Surrogate-model predictions

Pnma La2TiO5(100) on Pnma Sb2Se3(100) was studied in surrogate r²SCAN+rVV10, where its work of separation equals 0.78 J/m².
Within surrogate r²SCAN+rVV10, CoPt(001) (P4/mmm) grown on Ti₃AlC₂(0001) (P6₃/mmc) is found to have a work of separation of 5.34 J/m².
Zr₃Si(110) (P4₂/n) grown on ZnO(101̄0) (P6₃mc) was studied in surrogate r²SCAN+rVV10 (remark: this method failed a lab check: work of separation), where its work of separation equals 3.38 J/m².
Within surrogate r²SCAN+rVV10, P-6m2 TaN(11-20) on P6/mmm CoSn(10-10) is found to have a work of separation of 3.32 J/m².
Within surrogate r²SCAN+rVV10, Ni₂Si(100) (Pnma) grown on CsPbBr₃(010) (Pnma) (remark: this method failed a lab check: work of separation) is found to have a work of separation of 1.15 J/m².
Within surrogate r²SCAN+rVV10, PdCu₃(111) (Pm3̄m) grown on CdSe(0001)A (P6₃mc) (remark: this method failed a lab check: work of separation) is found to have a work of separation of 1.08 J/m².
Within surrogate r²SCAN+rVV10, TiGa₃(112) (I4/mmm) grown on Nb(110) (Im3̄m) is found to have a work of separation of 3.69 J/m².
Im-3m Na(110) on F-43m ZnSe(100) was studied in surrogate r²SCAN+rVV10 (remark: this method failed a lab check: work of separation), where its work of separation equals 0.79 J/m².
NbSe₂(0001) (P6₃/mmc) grown on BiInO₃(010) (Pna2₁) was studied in surrogate r²SCAN+rVV10 (remark: this method failed a lab check: work of separation), where its work of separation equals 0.46 J/m².
Within surrogate r²SCAN+rVV10, SrMg(100) (Pm3̄m) grown on Ni₂In₃(101̄0) (P3̄m1) is found to have a work of separation of 2.39 J/m².
Within surrogate r²SCAN+rVV10, Fm-3m Au(100) on P4/mbm Mo3B2(201) is found to have a work of separation of 3.16 J/m².
Within surrogate r²SCAN+rVV10, NiAs(101̄1) (P6₃/mmc) grown on HfB₂(112̄0) (P6/mmm) is found to have a work of separation of 3.24 J/m².
Within surrogate r²SCAN+rVV10, ZnSnF₆(011̄2) (R3̄) grown on AlGaN₂(100) (Pmc2₁) [wurtzite (11-20)] is found to have a work of separation of 2.48 J/m².
Ta(110) (Im3̄m) grown on CoSi₂(111) (Fm3̄m) was studied in surrogate r²SCAN+rVV10, where its work of separation equals 4.38 J/m².
Within surrogate r²SCAN+rVV10, GdNbO₄(110) (C2/c) grown on RbCl(100) (Fm3̄m) is found to have a work of separation of 0.67 J/m².
PbS(100) (Fm3̄m) grown on As₂Se₃(010) (P2₁/c) was studied in surrogate r²SCAN+rVV10, where its work of separation equals 0.33 J/m².
Within surrogate r²SCAN+rVV10, Sc₃InN(110) (Pm3̄m) grown on Ir₂Si(001) (Pnma) is found to have a work of separation of 3.7 J/m².
I4/mcm CoSn2(101) on Fm-3m DyH2(110) was studied in surrogate r²SCAN+rVV10, where its work of separation equals 1.41 J/m².
Within surrogate r²SCAN+rVV10, Pd(111) (Fm3̄m) grown on AlN(101̄0) (P6₃mc) (remark: this method failed a lab check: work of separation) is found to have a work of separation of 2.58 J/m².
Within surrogate r²SCAN+rVV10, Cmmm Nb5B6(010) on P63/mmc PdTe(10-10) is found to have a work of separation of 3.2 J/m².
Within surrogate r²SCAN+rVV10, KDyS₂(0001) (R3̄m) grown on AuBr(001) (P4₂/ncm) is found to have a work of separation of 0.3 J/m².
Cmcm TiSi2(021) on P4/mmm TiAlN2(001) [rock salt (100)] was studied in surrogate r²SCAN+rVV10, where its work of separation equals 2.13 J/m².
Sn(100) bonded to Ti-terminated TiB₂(0001) was studied in surrogate r²SCAN+rVV10 (remark: this method has passed no lab check, and failed one on pairs that react), where its work of separation equals 3.61 J/m².
Nb₂GaC(101̄0) (P6₃/mmc) grown on BaCl₂(100) (Pnma) was studied in surrogate r²SCAN+rVV10 (remark: this method failed a lab check: work of separation), where its work of separation equals 0.58 J/m².
Within surrogate r²SCAN+rVV10, VIr₃(111) (Pm3̄m) grown on HfIr₃(100) (Pm3̄m) is found to have a work of separation of 5.5 J/m².
TmTl(110) (Pm3̄m) grown on RuO₂(100) (P4₂/mnm) was studied in surrogate r²SCAN+rVV10, where its work of separation equals 3.76 J/m².
Within surrogate r²SCAN+rVV10, NbSi₂(0001) (P6₂22) grown on Ni₃N(112̄1) (P6₃22) is found to have a work of separation of 4.17 J/m².
SnS₂(0001) (P3̄m1) grown on SiC(110) (F4̄3m) was studied in surrogate r²SCAN+rVV10, where its work of separation equals 0.85 J/m².